Surrogate-model predictions

ML-predicted HSE06 gives the nearest-neighbour configuration of Li at a site normally held by Al and substitutional Ca on the Al site in alpha-Al2O3 (R-3c) a complex binding energy for total charge 0 of 1.48 eV.
estimated HSE06 gives As on Si's site next to interstitial K in quartz (SiO2) (P3221) a binding energy, neutral complex from neutral partners of 4.86 eV.
surrogate HSE06 predicts that the As_O-H_i complex in ceria (CeO2) (Fm-3m) has a binding energy of the complex formed via As_O(-1) + H_i(+1) → As_O–H_i(0) of 0.87 eV.
ML-predicted HSE06 gives the Mg_Al-Y_Al pair in rhombohedral LaAlO3 a binding energy with the Fermi level at mid-gap of 0.04 eV.
ML-estimated HSE06 gives the nearest-neighbour configuration of In on the Ga sublattice and the Cr_i defect in β-Ga2O3 (C2/m) a binding energy for E_F pinned at mid-gap of -0.01 eV.
surrogate HSE06 gives Zn on the Zr site beside P substituting for O in monoclinic ZrO2 an energy gain upon P_O(+5) + Zn_Zr(-2) → P_O–Zn_Zr(+3) of 4.15 eV.
surrogate HSE06 predicts that Sn replacing a C atom beside Al at a Si site in 3C-SiC has a fixed-charge binding energy (q = -1) of -0.07 eV.
ML-estimated HSE06 gives In on Ge's site next to Ti on Ge's site in α-Ge a binding energy at E_F = mid-gap of 0.02 eV.
estimated HSE06 predicts that an extra H atom between lattice sites immediately neighbouring a single Ga atom replacing Si in β-Si3N4 has a complex binding energy for total charge 0 of 0.97 eV.
ML-HSE06 predicts that the C interstitial adjacent to Ge at a site normally held by Al in zinc-blende AlAs has a binding energy (positive if they attract) (Fermi level at the valence band's top) of -0.52 eV.
surrogate HSE06 gives one Pd atom in place of a host Si atom and Sb on the Si sublattice side by side in diamond cubic Si (Fd-3m) a E_B (neutral) of 0.85 eV.
ML-HSE06 gives F on O's site next to Li on Ti's site in anatase TiO2 an energy gain upon F_O(+1) + Li_Ti(-1) → F_O–Li_Ti(0) of 0.6 eV.
ML-estimated HSE06 gives interstitial O paired with the Li-on-Si substitution at nearest-neighbour distance in zircon-type ZrSiO4 a binding energy for E_F pinned at mid-gap of 0.76 eV.
ML-HSE06 gives the Ti_Mg-Be_i pair in rock-salt MgO a binding energy (positive if they attract) (Fermi level at the valence band's top) of -1.63 eV.
surrogate HSE06 gives Hf replacing an In atom next to an Y_In substitution in bixbyite In2O3 a binding energy of the neutral pair of 0.07 eV.
ML-estimated HSE06 predicts that arsenic replacing a titanium atom next to silicon substituting for titanium in antiferrodistortive SrTiO3 has a binding energy (positive if they attract) (between neutral defects) of -0.03 eV.
ML-HSE06 predicts that a nearest-neighbor pair of Lu at a Hf site and a B_Hf substitution in ferroelectric orthorhombic HfO2 has a binding energy (attraction positive) for B_Hf(+1) + Lu_Hf(0) → B_Hf–Lu_Hf(+1) of 1.22 eV.
ML-estimated HSE06 gives Re on Mo's site next to interstitial Be in 2H-MoS2 (P63/mmc) an energy gain upon Re_Mo(0) + Be_i(+1) → Re_Mo–Be_i(+1) of 0.32 eV.
ML-HSE06 gives a Be_i interstitial beside a vacant N site in wurtzite AlN a binding energy when E_F lies at mid-gap of -0.01 eV.
ML-predicted HSE06 predicts that the C vacancy beside B on the C site in diamond (C) has a binding energy (positive if they attract) (Fermi level at mid-gap) of 1.92 eV.
ML-predicted HSE06 gives a complex of C on the Be sublattice and Nb occupying one Be site at nearest-neighbour separation in wurtzite BeO (P63mc) a binding energy with pair and constituents neutral of 1.92 eV.
surrogate HSE06 gives Al on Zn's site next to Hf on Zn's site in zinc-blende ZnS (F-43m) a reaction energy gain for Al_Zn(+1) + Hf_Zn(0) → Al_Zn–Hf_Zn(+1) of 0.17 eV.
surrogate HSE06 gives the Hf_La substitutional defect next to Hf on the La sublattice in hexagonal La2O3 a stabilization energy of the pair in Hf_La(-1) + Hf_La(0) → Hf_La–Hf_La(-1) of 0.45 eV.
ML-predicted HSE06 predicts that Mn at a site normally held by Ga in the first coordination shell of Hf at a site normally held by Ga in wurtzite GaN has a E_B (neutral) of 2.22 eV.